Output of a DFT surrogate for real and hypothetical materials:

With ML-r2SCAN, we obtain for MgZnS2 in I-42d, No. 122 a r2SCAN gap without the coupling of 3.41 eV. Calculations on RuBi4F2 in I4/m, No. 87 with ML-r2SCAN+rVV10 shifted to the HSE06 gap yield a refractive index at 589 nm (across c) of 4.22. Calculations on Sr3Fe2O6 in I4/mmm, No. 139 (at a temperature of 300 K) with ML-r2SCAN+U yield a four phonon percent of heat carrying phonons scattering of 8.1. Calculations on Sr7Ga6SeF30 in R-3, No. 148 with ML-r2SCAN yield a Poisson ratio of 0.302. With ML-r2SCAN+U+rVV10, we obtain for GaLi2Ni2 in C2/m a largest spin moment within a sphere of 0.44 μB. Calculations on Nb2O5 in Cmcm, No. 63 with ML-r2SCAN yield a refractive index of 2.11. Calculations on La8SrMg2 in R3, No. 146 with ML-r2SCAN yield a Debye temperature of 152 K. Calculations on Mn3SnSbAu7 in Fmm2 with ML-r2SCAN yield a resistivity times mean free path along best axis of 16.3 ×10⁻¹⁶ Ω m².